LaLu₀.₇₅Al₀.₂₅O₃/LaSc₀.₅Ga₀.₅O₃ on a (001) NdGaO₃ substrate by an ML model of a dielectric-dependent hybrid with spin–orbit coupling (remark: this method failed a lab check) -> VBO (LaAl₀.₂₅Lu₀.₇₅O₃ − LaGa₀.₅Sc₀.₅O₃) 0.61 eV
NaSbO₃/Pb₀.₅Ca₀.₅SnO₃ on a (001) SrHf₀.₂₅Ti₀.₇₅O₃ substrate by an ML model of a dielectric-dependent hybrid with spin–orbit coupling (remark: this method failed a lab check) -> VBO (NaSbO₃ − Ca₀.₅Pb₀.₅SnO₃) -1.49 eV
Pb₀.₅Sr₀.₅HfO₃/SrZrO₃ on a (001) KTaO₃ substrate by an ML model of a dielectric-dependent hybrid with spin–orbit coupling (remark: this method failed a lab check) -> VBO (Sr₀.₅Pb₀.₅HfO₃ − SrZrO₃) 1.23 eV
β-Ga₂O₃/β-Ga₁.₇₅Al₀.₂₅O₃ on a (010) β-ScGaO₃ substrate by an ML model of a dielectric-dependent hybrid with spin–orbit coupling (remark: this method failed a lab check) -> VBO (β-Ga₂O₃ − β-Al₀.₂₅Ga₁.₇₅O₃) -0.04 eV
SrSn₀.₂₅Zr₀.₇₅O₃/Ba₀.₅Ca₀.₅Zr₀.₂₅Hf₀.₇₅O₃ on a (001) PbZr₀.₇₅Sn₀.₂₅O₃ substrate by an ML model of a dielectric-dependent hybrid with spin–orbit coupling (remark: this method failed a lab check) -> VBO (SrZr₀.₇₅Sn₀.₂₅O₃ − Ba₀.₅Ca₀.₅Zr₀.₂₅Hf₀.₇₅O₃) -0.04 eV
PbHfO3/KNbO3 on PbSnO3(001) by an ML model of a dielectric-dependent hybrid with spin–orbit coupling (remark: this method failed a lab check) -> VBO (PbHfO₃ − KNbO₃) 0.58 eV
β-Al₀.₂₅In₀.₅Ga₁.₂₅O₃/β-Al₁.₂₅In₀.₅Ga₀.₂₅O₃ on a (2̄01) β-AlIn₀.₅Ga₀.₅O₃ substrate by an ML model of a dielectric-dependent hybrid with spin–orbit coupling (remark: this method failed a lab check) -> VBO (β-Al₀.₂₅In₀.₅Ga₁.₂₅O₃ − β-Al₁.₂₅In₀.₅Ga₀.₂₅O₃) 0.30 eV
Ba0.5Pb0.5Zr0.5Ge0.5O3/BiScO3 on Sr0.5Pb0.5TiO3(001) by an ML model of a dielectric-dependent hybrid with spin–orbit coupling (remark: this method failed a lab check) -> VBO (Ba₀.₅Pb₀.₅Zr₀.₅Ge₀.₅O₃ − BiScO₃) -0.48 eV
SrTi₀.₇₅Sn₀.₂₅O₃/La₀.₅Bi₀.₅Al₀.₅Ga₀.₅O₃ on a (001) Ba₀.₅Pb₀.₅TiO₃ substrate by an ML model of a dielectric-dependent hybrid with spin–orbit coupling (remark: this method failed a lab check) -> VBO (SrSn₀.₂₅Ti₀.₇₅O₃ − La₀.₅Bi₀.₅Al₀.₅Ga₀.₅O₃) -0.40 eV
KNb₀.₇₅Ta₀.₂₅O₃/CaSnO₃ on a (001) AgTaO₃ substrate by an ML model of a dielectric-dependent hybrid with spin–orbit coupling (remark: this method failed a lab check) -> VBO (KTa₀.₂₅Nb₀.₇₅O₃ − CaSnO₃) 0.72 eV
CaZrO₃/Y₀.₅La₀.₅ScO₃ on a (001) GdScO₃ substrate by an ML model of a dielectric-dependent hybrid with spin–orbit coupling (remark: this method failed a lab check) -> VBO (CaZrO₃ − La₀.₅Y₀.₅ScO₃) -0.57 eV
Y₀.₅La₀.₅ScO₃/SrSn₀.₇₅Hf₀.₂₅O₃ on a (001) Ba₀.₅Ca₀.₅Hf₀.₅Ti₀.₅O₃ substrate by an ML model of a dielectric-dependent hybrid with spin–orbit coupling (remark: this method failed a lab check) -> VBO (La₀.₅Y₀.₅ScO₃ − SrHf₀.₂₅Sn₀.₇₅O₃) 0.73 eV